Surrogate-model predictions

| compound | symmetry | system | theory | remark | result |
|---|---|---|---|---|---|
| monoclinic HfO₂ | No. 14 | Ag_Hf–Nb_Hf | ML-estimated HSE06 | shallow levels aren't counted | transition level above valence band (-1/-2) 1.78 eV |
| bixbyite In2O3 | Ia-3 | Hf on In's site next to Na on In's site | ML-estimated HSE06 | shallow levels aren't counted | transition level above valence band (0/-1) 0.69 eV |
| Si₂N₂O | No. 36 | F_O–Sn_Si | ML-estimated HSE06 | shallow levels aren't counted | transition level above valence band (+1/-1) 3.08 eV |
| beta-Ga₂O₃ | No. 12 | As_O–Cd_Ga | ML-HSE06 | shallow levels aren't counted | transition level above valence band (+4/+2) 1.53 eV |
| α-GaN | - | As_N–Kᵢ | surrogate HSE06 | shallow levels aren't counted | transition level above valence band (+2/+1) 0.05 eV |
| β-Si₃N₄ | No. 176 | C_Si–Cᵢ | estimated HSE06 | shallow levels aren't counted | transition level above valence band (+1/0) 1.99 eV |
| rhombohedral LaAlO3 | R-3c | N on O's site next to Zn on Al's site | ML-HSE06 | shallow levels aren't counted | transition level above valence band (0/-1) 1.62 eV |
| MgO | Fm-3m | Sb on Mg's site next to interstitial N | ML-predicted HSE06 | shallow levels aren't counted | transition level above valence band (+1/0) 3.5 eV |
| w-AlN | - | Si_Al–W_Al | ML-estimated HSE06 | shallow levels aren't counted | transition level above valence band (+1/0) 4.32 eV |
| c-Si | - | Al_Si–F_Si | ML-HSE06 | shallow levels aren't counted | transition level above valence band (0/-1) 1.12 eV |
| monoclinic ZrO₂ | No. 14 | Ba_Zr–Clᵢ | ML-predicted HSE06 | shallow levels aren't counted | transition level above valence band (-2/-3) 3.94 eV |
| rutile GeO₂ | - | Mn_Ge–V_Ge | ML-HSE06 | shallow levels aren't counted | transition level above valence band (+1/0) 0.99 eV |
| 4H-SiC | No. 186 | F_C–S_C | surrogate HSE06 | shallow levels aren't counted | transition level above valence band (+1/0) 2.76 eV |
| alpha-quartz SiO₂ | No. 154 | Ca_Si–Cᵢ | ML-predicted HSE06 | shallow levels aren't counted | transition level above valence band (-1/-2) 6.05 eV |
| α-Al₂O₃ | - | As_Al–Be_Al | estimated HSE06 | shallow levels aren't counted | transition level above valence band (+3/+2) 0.15 eV |
| zinc-blende GaAs | F-43m | Si on As's site next to Ti on Ga's site | ML-estimated HSE06 | shallow levels aren't counted | transition level above valence band (0/-1) 1.15 eV |
| ZrSiO4 | I41/amd | B on Si's site next to Be on Si's site | ML-predicted HSE06 | shallow levels aren't counted | transition level above valence band (0/-1) 1.36 eV |
| copper oxide Cu₂O | No. 224 | Ga_Cu–V_Cu | ML-predicted HSE06 | shallow levels aren't counted | transition level above valence band (+1/0) 1.51 eV |
| HfSiO4 | I41/amd | B on Si's site next to In on Hf's site | estimated HSE06 | shallow levels aren't counted | transition level above valence band (-1/-2) 1.69 eV |
| hafnium zirconium oxide HfZrO₄ | No. 7 | Fe_Zr–Si_Hf, ordered alloy structure | ML-predicted HSE06 | shallow levels aren't counted | transition level above valence band (-1/-2) 3.19 eV |
| diamond (C) | - | Cᵢ–Fᵢ | ML-estimated HSE06 | shallow levels aren't counted | transition level above valence band (-1/-2) 5.14 eV |
| calcium fluoride CaF₂ | No. 225 | La_Ca–Liᵢ | ML-HSE06 | shallow levels aren't counted | transition level above valence band (+2/+1) 8.26 eV |
| indium gallium zinc oxide InGaZnO₄ | No. 10 | Ag_Zn–Mg_Ga, ordered alloy structure | ML-predicted HSE06 | shallow levels aren't counted | transition level above valence band (-1/-2) 1.39 eV |
| c-BN | - | Mg_B–Nb_B | ML-predicted HSE06 | shallow levels aren't counted | transition level above valence band (0/-1) 4.41 eV |